Estimates for ideal, clean interfaces

Compound, Functional, Work of separation per unit area [J m-2]
C2221 Y3TaO7(100) on P42/nmc ZrO2(100), ML-estimated r2SCAN+rVV10, 2.25